Estimates, from a fitted model

Columns: ML-estimated temperature of fusion [K]; ML-estimated Young's modulus [GPa]; ML-estimated room-temperature thermal conductivity [W/(cm K)]; ML-estimated modulus of compression [GPa]
Zr5In3 is 1835, 124, 0.0433, 96
phosphorus trifluoride is 184, 9.2, 0.0172, 5.1
YFe$_6$Pd$_6$ is 1549, 165, 0.241, 159
BiNbBr$_8$ is 569, 17.2, 0.0050, 11.9
CdCo is 1155, 109, 0.243, 102
Nb7Te12 is 1559, 72, 0.0238, 48.2
SmWCl$_9$ is 533, 19.9, 0.0085, 14.2
Eu$_6$Ti$_{23}$ (#225) is 1415, 70, 0.057, 66
KH$_3$I$_4$ is 348, 11.0, 0.0088, 8.6
ZrAl$_2$F$_{10}$ is 1203, 158, 0.0461, 89
Rb3CeI6 is 875, 14.1, 0.0057, 11.2
Tl$_2$SiAs$_2$S$_6$ is 733, 29.0, 0.0063, 21.4
Tm$_{26}$Fe$_8$In$_9$ is 1273, 88, 0.0114, 68
Ca$_2$SnSe$_4$ is 1298, 42.5, 0.0134, 35.2
K$_3$Ba$_2$Cd$_4$As$_5$ is 1232, 51, 0.0120, 33.0
La$_5$O$_2$NSe$_4$ is 1874, 91, 0.0163, 75
Dy$_3$Tm$_2$P$_4$Ni$_4$Sb$_6$ is 1547, 118, 0.119, 99
NbTl is 1451, 137, 0.138, 119
SnIr$_{10}$ is 2376, 414, 0.338, 327
I2O7 is 465, 58, 0.056, 28.2
Li2Zr3ZnSn4 is 1449, 131, 0.099, 85
Cs$_5$CrCl$_8$ is 870, 18.2, 0.0051, 15.5
Sr2As (P4/nmm) is 1618, 59, 0.0146, 38.8
In$_2$Ga$_2$Hg$_5$Te$_3$Se$_8$ is 998, 43.0, 0.0060, 36.3
IrI3 is 829, 34.0, 0.0201, 22.8
Bi$_2$W$_2$O$_7$ is 1238, 113, 0.0305, 87
Cu$_{1.44}$Ag$_{0.36}$Se is 1130, 47.8, 0.0052, 73
Li$_4$La$_3$Br$_9$NCl is 907, 37.0, 0.0068, 29.5
Ga$_2$CoSe$_4$ is 1287, 62, 0.0345, 44.3
BSeCl is 467, 15.5, 0.0405, 10.6
KZnCl$_3$ is 582, 22.6, 0.0089, 17.3
La$_5$Ga$_4$ is 1212, 62, 0.0110, 51